Machine-learning estimates, not calculations

At the estimated r2SCAN+rVV10 level, YCu5 (0001) on top of NbIr (101) shows a W_sep of 4.01 J/m^2.
According to estimated r2SCAN+rVV10, Ti5Te4 (110) on top of Y2C (0001) has a W_sep of 1.61 J/m^2.
At the estimated r2SCAN+rVV10 level, ZrB2 (10-11) on top of In4Te3 (010) (remark: this method failed a lab check: work of separation) shows a W_sep of 0.89 J/m^2.
According to estimated r2SCAN+rVV10, Co2FeAl (111) on top of NbAs (001) has a W_sep of 4.99 J/m^2.
At the estimated r2SCAN+rVV10 level, Ta2N (10-10) on top of ZrW2 (110) shows a W_sep of 4.79 J/m^2.
At the estimated r2SCAN+rVV10 level, I4/mmm Pt2Si(101) on R3m InSe(0001) (remark: this method failed a lab check: work of separation) shows a W_sep of 0.97 J/m^2.
According to estimated r2SCAN+rVV10, CrSb (0001) on top of ZrSi (001) has a W_sep of 2.49 J/m^2.
According to estimated r2SCAN+rVV10, Fm-3m YSb(100) on Fm-3m TbN(100) (remark: this method failed a lab check: work of separation) has a W_sep of 0.92 J/m^2.
At the estimated r2SCAN+rVV10 level, SnTe (100) on top of AgInSe2 (101) shows a W_sep of 0.52 J/m^2.
At the estimated r2SCAN+rVV10 level, RbLuS2 (10-11) on top of BaO2 (001) shows a W_sep of 0.34 J/m^2.
According to estimated r2SCAN+rVV10, Pm-3m PrMg(100) on P63/mmc Os(10-11) has a W_sep of 3.94 J/m^2.
According to estimated r2SCAN+rVV10, I4/mmm MoSi2(001) on R-3m RbYS2(11-20) (remark: this method failed a lab check: work of separation) has a W_sep of 0.95 J/m^2.
At the estimated r2SCAN+rVV10 level, V3B4 (001) on top of YAg (111) shows a W_sep of 2.9 J/m^2.
According to estimated r2SCAN+rVV10, P42/mnm MoO2(001) on Fm-3m Xe(100) (remark: this method failed a lab check: work of separation) has a W_sep of 0.22 J/m^2.
According to estimated r2SCAN+rVV10, Fe2B (001) on top of Ho (0001) has a W_sep of 4.01 J/m^2.
At the estimated r2SCAN+rVV10 level, ThNi2 (10-11) on top of Zr3GeO8 (001) (remark: this method failed a lab check: work of separation) shows a W_sep of 2.5 J/m^2.